Estimated by a model fitted to DFT

According to ML-predicted r2SCAN+rVV10, YMg(110) (Pm-3m) on an YCuS2(100) (Pnma) substrate (remark: this method failed a lab check: work of separation) has a work of separation of 1.29 J/m².